Surrogate-model predictions for materials that may not exist (not calculations)

Be$_{3}$ZnCd$_{4}$S$_{8}$ [#5] / ML-HSE06 / estimated electronic band gap 3.34 eV
MgRb$_{2}$P$_{2}$S$_{6}$ [#58] / ML-DD-r2SCANH with spin-orbit coupling / estimated electronic band gap 4.84 eV
Zn$_{4}$Tl$_{4}$Li$_{3}$NaS$_{8}$ [#38] / ML-G0W0 with spin-orbit coupling / estimated electronic band gap 2.33 eV
CdZn$_{7}$Mg$_{8}$Te$_{14}$Se$_{2}$ [#14] / ML-HSE06 / estimated electronic band gap 2.55 eV